Crystal & Space group & Functional & Interband ε2 (1.25 eV) \\
\hline
tetragonal Cu$_3$Cr$_2$Ga & P4/mmm, no. 123 & ML-DFT-r2SCAN & 30 \\
cubic CoMn$_6$Zn & Fd-3m, no. 227 & ML-DFT-r2SCAN & 26 \\
MoAl3 & Pm-3m & ML-DFT-r2SCAN & 17 \\
rhombohedral YHfPSe & R3m, no. 160 & ML-DFT-r2SCAN & 23 \\